| Crystal | Symmetry | System | Functional | Remark | Result |
|---|---|---|---|---|---|
| orthorhombic BiGaO3 (010)/orthorhombic Rb2P3 (011) interface | - | - | ML-r²SCAN+rVV10 with HSE06 band edges | - | valence offset (film less substrate) -2.2 eV |
| InBi on Ga2AsP(110) | - | - | ML-r²SCAN with HSE06 band edges | this method failed a lab check | electron barrier 1.3 eV |
| In–Ga–Sn–O glass (19.8 at.% In, 12.8 at.% Ga, 6.2 at.% Sn and 61.2 at.% O) | - | - | ML-r²SCAN+rVV10 | a learned potential made the glass | formation energy -1.8 eV/atom |
| zirconium tungsten oxide (Zr2W2O7) | Fd-3m | - | ML-r²SCAN+U | - | bulk modulus 232 GPa |
| actinium bismuth oxide (Ac3BiO3) | P63/mmc | - | ML-r²SCAN+rVV10 | - | shear modulus 39 GPa |
| amorphous Zr64Ni26Y10 oxide | - | - | ML-r²SCAN with HSE06's shift | a learned potential made the glass; this method failed a lab check | estimated Tauc gap 4.8 eV |
| terbium zinc selenide (Tb2ZnSe4) | Pnma | (101) slab | ML-r²SCAN | 4f levels left out | ionization potential 5.6 eV |
| cubic Rb3AuO (110)/rhombohedral KPrS2 (10-14) interface | - | - | ML-r²SCAN+rVV10 with HSE06 band edges | 4f levels left out | valence offset (film less substrate) 0.7 eV |
| Mn3Zr deposited on amorphous ZrO2 | - | - | ML-r²SCAN | a learned potential made the glass; this method failed a lab check | effective work function 3.8 eV |
| GeSb4Se7 | P-3m1 | - | ML-r²SCAN+rVV10 | - | bulk modulus 38 GPa |
| TaPt3 on c-BN(110) | - | - | ML-r²SCAN with HSE06 band edges | this method failed a lab check | electron barrier 3.1 eV |
| intermetallic Sc6Fe2Rh | Pnma | - | ML-r²SCAN | - | resistivity at 300 K 178 μΩ cm |